Estimated by a model fitted to DFT

{"formula": "fluorite CaF2", "case": "C-on-F substitution as a nearest neighbour of the Cl_i defect", "xc": "estimated HSE06", "remark": "shallow levels aren't counted", "transition level above valence band (-1/-2) [eV]": 6.19}
{"formula": "wurtzite AlN", "case": "As occupying one Al site next to Li substituting for Al", "xc": "ML-HSE06", "remark": "shallow levels aren't counted", "(+2/+1) level measured from the valence band maximum [eV]": 0.2}